Rough figures, taken from calculations and perturbed at random

approximate DFT-HSE06 predicts that Sr replacing Hf adjacent to Y replacing Hf (Sr_Hf–Y_Hf) in monoclinic hafnium dioxide in #14 (remark: the host may rearrange around Sr_Hf–Y_Hf(-1); the host may rearrange around Sr_Hf(0)) has a pair binding energy (positive = bound) for Sr_Hf⁰ + Y_Hf⁻ -> (Sr_Hf-Y_Hf)⁻ of 0.85 eV.